Machine-learning estimates, not calculations

estimated r2SCAN+rVV10 predicts that P63/mmc TaS2(0001) on P6/mmm LaCu2(0001) has an interfacial work of separation of 2.5 J m-2.